WB₈C (Amm2), (051) face / ML-r²SCAN / surface energy σ 3.09 J m⁻²